Estimates, from a fitted model

Table. ML-estimated longitudinal sound speed [km/s].
Ga0.2Cu2Ge0.8Se3 is 3.74
CeCd0.48Zn0.32Sb2 is 3.61
SnGe3Se4 is 3.07
Nb2Sn0.2Ge0.8As4 is 5.1
Sn3As2S8 (P21/c) is 3.23
In2As3H3O9 is 3.94
Cr2Si is 7.2
LiMn0.98Co0.02O2 is 6.9
Ba0.92Ni4Sb6.78Sn5.22 is 4.33
ZnHfNi2Sb2 is 4.45
Tl4TeRuO4 is 2.54
Mg2Si0.44Sn0.5335V0.0165Bi0.01 is 5.8
Al2Fe3Ge3 is 5.9
KMnNi2Cl7 is 3.51
Cu0.74Ag0.26InTe2 is 3.43
dibarium germanate (Ba2GeO4) is 4.52
Yb2Sb7Ru12 is 4.87
Li2Se0.95S0.05 (P212121) is 4.88
F7GdZr is 4.70
Mn3N is 6.2
C0.96Ni0.04 (Fd-3m) is 13.3
Ti2AlCo is 6.6
Cd2GeS4 is 3.93
TiNi0.133Fe0.532Co0.5Sb (F-43m) is 5.6